Crystal & Method & Remark & Electron Schottky barrier [eV] \\
\hline
TaGe2 on top of 3C-SiC (110) & ML-r2SCAN with HSE06 band edges & this method failed a lab check & 0.56 \\